Estimated by a model fitted to DFT

With surrogate r2SCAN+rVV10, we obtain for Ta2GaC(0001) deposited on SmSF(001) (remark: this method failed a lab check: work of separation) a work of separation per unit area of 2.59 J/m².
With surrogate r2SCAN+rVV10, we obtain for the YAlO3(010)/Ir(111) interface (remark: this method failed a lab check: a work of adhesion's change between two substrates) an interface separation energy of 2.21 J/m².
With surrogate r2SCAN+rVV10, we obtain for PtAl(111) deposited on Y2BiO2(101) a work of separation per unit area of 1.96 J/m².
Calculations on SrGa4(112) deposited on ZrPtGe(100) with surrogate r2SCAN+rVV10 yield a work of separation per unit area of 2.57 J/m².
With surrogate r2SCAN+rVV10, we obtain for Pm-3m Ba3SnO(100) on I41/a SrZnF4(001) (remark: this method failed a lab check: work of separation) a work of separation per unit area of 1.13 J/m².
With surrogate r2SCAN+rVV10, we obtain for Sb2Te(0001) deposited on LaRu2(100) a work of separation per unit area of 2.15 J/m².
Calculations on the RuSi(110)/Pt(001) interface with surrogate r2SCAN+rVV10 (remark: this method has passed no lab check, and failed one on pairs that react) yield an interface separation energy of 4.2 J/m².
Calculations on PtSe2(0001) deposited on LaPt2(111) with surrogate r2SCAN+rVV10 yield a work of separation per unit area of 1.7 J/m².
With surrogate r2SCAN+rVV10, we obtain for R-3m As(0001) on I4/mmm Tb2O2Te(101) (remark: this method failed a lab check: work of separation) a work of separation per unit area of 0.45 J/m².
With surrogate r2SCAN+rVV10, we obtain for TaNi2(001) deposited on Mo2N(100) a work of separation per unit area of 4.09 J/m².
Calculations on NbP(103) deposited on hexagonal GaN(10-10) with surrogate r2SCAN+rVV10 (remark: this method failed a lab check: work of separation) yield a work of separation per unit area of 1.84 J/m².
With surrogate r2SCAN+rVV10, we obtain for Ti3Al(0001) deposited on Ti5Al2C3(0001) a work of separation per unit area of 4.24 J/m².
Calculations on the SrF2(110)/Au(111) interface with surrogate r2SCAN+rVV10 (remark: this method failed a lab check: a work of adhesion's change between two substrates) yield an interface separation energy of 0.43 J/m².
Calculations on Os(10-10) deposited on Bi2O2Te(101) with surrogate r2SCAN+rVV10 (remark: this method failed a lab check: work of separation) yield a work of separation per unit area of 2.06 J/m².
Calculations on CsAuCl3(112) deposited on La2Hf2O7(110) with surrogate r2SCAN+rVV10 yield a work of separation per unit area of 0.36 J/m².
Calculations on cubic HfO2(111) deposited on Ge4As2Te7(0001) with surrogate r2SCAN+rVV10 yield a work of separation per unit area of 0.29 J/m².
Calculations on WC(10-10) deposited on Ti3Al(10-10) with surrogate r2SCAN+rVV10 yield a work of separation per unit area of 5.21 J/m².
Calculations on TlAlF4(001) deposited on Sr2B2O5(001) with surrogate r2SCAN+rVV10 yield a work of separation per unit area of 0.54 J/m².
Calculations on I4/mmm In(001) on Pcca BiGaO3(100) with surrogate r2SCAN+rVV10 (remark: this method failed a lab check: work of separation) yield a work of separation per unit area of 0.74 J/m².
Calculations on VB2(10-12) deposited on Ti2C(110) with surrogate r2SCAN+rVV10 yield a work of separation per unit area of 4.23 J/m².
With surrogate r2SCAN+rVV10, we obtain for P-421m BaSe3(100) on I41/amd TbVO4(100) a work of separation per unit area of 0.45 J/m².
Calculations on WC(10-11) deposited on BaAgP(0001) with surrogate r2SCAN+rVV10 (remark: this method failed a lab check: work of separation) yield a work of separation per unit area of 0.83 J/m².
With surrogate r2SCAN+rVV10, we obtain for TiO2(101) [I4_1/amd] deposited on cubic C(100) a work of separation per unit area of 2.85 J/m².
Calculations on tetragonal MoO2(001) deposited on AlB2-type YSi2(10-10) with surrogate r2SCAN+rVV10 yield a work of separation per unit area of 1.32 J/m².